Machine-learning estimates (not first-principles results).

With ML-DFT-r2SCAN, we obtain for Dy3Al2 (space group P42/mnm) an orientation-averaged linear expansion coefficient α(300 K) of 11.3 10⁻⁶/K. Calculations on NaGeB₆ (space group Cmce, #64) with ML-DFT-HSE06 yield a predicted band gap of 2.90 eV. Calculations on amorphous silicon-arsenic-antimony-tellurium-sulfur (28 at.% Si, 9 at.% As, 15 at.% Sb, 35 at.% Te and 13 at.% S) with ML-r2SCAN+D3 (remark: a learned potential made the glass) yield an energy of formation per atom of -0.05 eV per atom. With an ML model of the study of a defect (r2SCAN, against HSE06's band edges), we obtain for interstitial neon (Neᵢ) in magnesium zirconium trioxide (space group R3c, #161) (remark: further charges may be stable) an E_f(defect) at EF = (EV + EC)/2 for the most favorable chemical potentials of 2.93 eV.